Estimates for ideal, clean interfaces

Calculations on PtCoO$_2$ (0001) on WN (10-10) with ML-r2SCAN+rVV10 yield an ideal work of separation (W$_{sep}$) of 3.93 J m-2.